Estimates, from a fitted model

For each compound: ML-estimated volume per atom [Å³]; ML-estimated incompressibility [GPa]
IrSmTl = 21.9 103
BiO8Rh3Sr2 = 12.54 144
As2Cl3CuHg3 = 24.5 34.8
KScMo3O8 = 11.94 152
CuFO4RbS = 14.33 38.3
H4TlPCl4 (I41/a) = 20.6 9.1
Ba2Na2O26Pb7S4 = 14.74 60
Cu3O23Si4Ta6 = 11.98 139